FeWN2 (iron tungsten nitride) (P63/mmc), (0001) surface / ML-DFT-r2SCAN / work function 3.59 eV
glassy ZrO2-HfO2-SiO2-Nb2O5 (molar ratio 64.9:19.9:10.5:4.7) / ML-r²SCAN+rVV10 (remark: a learned potential made the glass) / Young's modulus 128 GPa
Sc-Al-Co-Cu compound Sc2Al2Co5Cu (C2/m), (201) surface / ML-DFT-r2SCAN / surface energy 2.03 J/m²
diamond (carbon), Al on a lattice site / ML-r²SCAN with HSE06 band edges (remark: further charges may be stable) / transition level above valence band (+1/0) 0.35 eV
Mo2PS2 (C2/m) / ML-DFT-r2SCAN / predicted band gap 0.00 eV
PbPaF7 (P21/m) / ML-r²SCAN+rVV10 / predicted band gap 3.86 eV
PtIn6Bi2O9 (platinum indium bismuth oxide) (Fm-3m), native O interstitial / ML-r²SCAN with HSE06 band edges (remark: further charges may be stable) / transition level above valence band (+1/0) 0.59 eV
Tl3YSb2S6 (C2/m) / ML-r²SCAN+rVV10 / shear modulus 23.6 GPa
AsNbO4 (C2/c) / ML-DFT-HSE06 / predicted band gap 3.49 eV
RbNaMoF6 (P-31c) / ML-r²SCAN+U / mean electron mass 34 electron masses
ZnNi2O3 (zinc nickel oxide) (P-3m1) / ML-r²SCAN+U (remark: without LO-TO splitting) / top optical phonon 550 cm⁻¹
crystalline lutetium nitride on zirconia / ML-DFT-r2SCAN (remark: a learned potential made the glass; this method failed a lab check) / effective work function 3.81 eV
NaGdBr4 (P2/c), neutral Br vacancy, Br-rich / ML-DFT-r2SCAN / defect formation energy 3.53 eV
Ce3(PO4)4 (P-1) / ML-r²SCAN+U / mean electron mass 48 electron masses
largely disordered LaTc on alumina, interfacial oxygen 7 nm⁻² / ML-DFT-r2SCAN (remark: a learned potential made the glass) / unrelaxed work of separation 2.85 J/m²
Pm-3n niobium-germanium(100) on a P42/mnm germanium dioxide (110) substrate / ML-r²SCAN+rVV10 with HSE06 band edges (remark: this method failed a lab check) / electron barrier 0.23 eV
Zr3Be4B4 (zirconium beryllium boride) (I4/mmm), (101) surface / ML-RPBE / adsorption energy of H by RPBE -0.98 eV
lanthanum oxide (P-3m1), substitutional Zr on the La site / ML-PBE0 (remark: further charges may be stable) / transition level above valence band (+1/0) 5.04 eV
platinum disulfide monolayer in contact with zinc(10-10) / ML-r²SCAN+rVV10 with HSE06 band edges (remark: this method failed a lab check) / electron barrier 0.78 eV
Li-Cd compound LiCd3 (P63/mmc), (10-10) surface / ML-DFT-r2SCAN / adsorption energy of CO by r2SCAN -0.36 eV
interface of lanthanum scandate with sodium antimonate, (001) orientation, at the in-plane lattice constant of CaTiO3 / an ML model of a dielectric-dependent hybrid with spin–orbit coupling (remark: this method failed a lab check) / hole barrier from the first layer into the second 1.12 eV
Ni-Zn-Mg compound Ni6ZnMg5 (P-6m2) / ML-DFT-r2SCAN / predicted band gap 0.00 eV
Yb3Ge5/InAlAs2(001) interface / ML-r²SCAN with HSE06 band edges (remark: this method failed a lab check) / electron barrier 0.19 eV
Zn3BeO4 (zinc beryllium oxide) (I-42m), migration of the Zn interstitial, ion charge: 2, path: the easiest / ML-HSE06 on a learned potential's paths / migration barrier 0.53 eV